Rough figures, taken from calculations and perturbed at random

## monoclinic ZrO2 (P21/c), first-neighbour pair formed by Mg occupying one Zr site and Ge occupying one Zr site
approximate HSE06 results
remark: the host may rearrange around Ge_Zr–Mg_Zr(0)
neutral binding energy: 1.23 eV

## monoclinic HfO2, Ca_Hf substitution paired with Si replacing a Hf atom
approximate HSE06 results
remark: some electrons of Ca_Hf–Si_Hf(-3) may be the host's own
transition level for -2/-3 relative to the VBM: 5.74 eV

## α-Al2O3, nearest-neighbour pair of Ge occupying one Al site and substitutional Ti on the Al site
approximate HSE06 results
binding energy associated with Ge_Al(-1) + Ti_Al(-1) → Ge_Al–Ti_Al(-2): 0.29 eV